Crystal	Space group	Method	Remark	Result
P4/mmm NbIr(101) on P41212 TeO2(101)	-	ML-r2SCAN+rVV10 with HSE06 band edges	this method failed a lab check	electron barrier 1.61 eV
RhPtS4	C2/m, monoclinic	ML-r2SCAN+rVV10	-	shear modulus 33.2 GPa